tetragonal K2CdSnO4 [No. 82] was studied in ML-r2SCAN shifted to the HSE06 gap, where its direct-transition absorption coefficient α(589 nm) equals 0.0 per μm.

Within ML-r2SCAN+rVV10 shifted to the HSE06 gap, monoclinic PtN2Se2 [No. 12] is found to have a direct-transition absorption coefficient α(589 nm) of 6.5 per μm.

rhombohedral Ca2LaBiO6 [No. 148] was studied in ML-r2SCAN shifted to the HSE06 gap, where its direct-transition absorption coefficient α(589 nm) equals 0.0 per μm.

Within ML-r2SCAN+rVV10 shifted to the HSE06 gap, triclinic C9H7W2N7O6 [No. 2] is found to have a direct-transition absorption coefficient α(589 nm) of 0.0 per μm.

cubic Li3NbS4 [No. 215] was studied in ML-r2SCAN+rVV10 shifted to the HSE06 gap, where its direct-transition absorption coefficient α(589 nm) equals 0.0 per μm.

Within ML-r2SCAN+rVV10 shifted to the HSE06 gap, tetragonal NpCl5 [No. 87] is found to have a direct-transition absorption coefficient α(589 nm) of 0.0 per μm.

monoclinic LaRuN3 [No. 14] was studied in ML-r2SCAN shifted to the HSE06 gap, where its direct-transition absorption coefficient α(589 nm) equals 25.1 per μm.

Within ML-r2SCAN shifted to the HSE06 gap, orthorhombic SbAs3O9 [No. 31] is found to have a direct-transition absorption coefficient α(589 nm) of 0.0 per μm.

Within ML-r2SCAN+U+rVV10 shifted to the HSE06 gap, monoclinic PoB4TeF16 [No. 12] is found to have a direct-transition absorption coefficient α(589 nm) of 0.0 per μm.

PbPO2At [Cm] was studied in ML-r2SCAN shifted to the HSE06 gap + spin-orbit coupling, where its direct-transition absorption coefficient α(589 nm) equals 2.7 per μm.

orthorhombic AsCuPtS3 [No. 19] was studied in ML-r2SCAN shifted to the HSE06 gap + spin-orbit coupling, where its direct-transition absorption coefficient α(589 nm) equals 25.5 per μm.

Within ML-r2SCAN+rVV10 shifted to the HSE06 gap, orthorhombic Rb2FeTiS4 [No. 70] is found to have a direct-transition absorption coefficient α(589 nm) of 0.0 per μm.

tetragonal Na2MgMn3F14 [No. 87] was studied in ML-r2SCAN+U shifted to the HSE06 gap, where its direct-transition absorption coefficient α(589 nm) equals 0.0 per μm.

orthorhombic PbNi(SO3)2 [No. 62] was studied in ML-r2SCAN+U shifted to the HSE06 gap, where its direct-transition absorption coefficient α(589 nm) equals 0.0 per μm.

In3AlP4 [P-43m] was studied in ML-r2SCAN shifted to the HSE06 gap, where its direct-transition absorption coefficient α(589 nm) equals 1.4 per μm.

Within ML-r2SCAN+U shifted to the HSE06 gap, KMnAlH6 [P321] is found to have a direct-transition absorption coefficient α(589 nm) of 0.0 per μm.

tetragonal AgNi2AlO4 [No. 121] was studied in ML-r2SCAN shifted to the HSE06 gap, where its direct-transition absorption coefficient α(589 nm) equals 0.1 per μm.

orthorhombic TlInSnF6 [No. 20] was studied in ML-r2SCAN+rVV10 shifted to the HSE06 gap, where its direct-transition absorption coefficient α(589 nm) equals 0.0 per μm.

Within ML-r2SCAN+rVV10 shifted to the HSE06 gap, B6H13IN2 [Cmc21] is found to have a direct-transition absorption coefficient α(589 nm) of 0.0 per μm.

Within ML-r2SCAN shifted to the HSE06 gap, hexagonal Be4SeO7 [No. 186] is found to have a direct-transition absorption coefficient α(589 nm) of 0.0 per μm.

Within ML-r2SCAN+rVV10 shifted to the HSE06 gap, orthorhombic LiAlTeSe [No. 24] is found to have a direct-transition absorption coefficient α(589 nm) of 0.0 per μm.

BaCaZr2N4 [Cmcm] was studied in ML-r2SCAN shifted to the HSE06 gap, where its direct-transition absorption coefficient α(589 nm) equals 6.4 per μm.

monoclinic LiAs3Se8 [No. 14] was studied in ML-r2SCAN shifted to the HSE06 gap, where its direct-transition absorption coefficient α(589 nm) equals 4.7 per μm.

Within ML-r2SCAN+U shifted to the HSE06 gap, CrMnF5 [C2/c] is found to have a direct-transition absorption coefficient α(589 nm) of 0.0 per μm.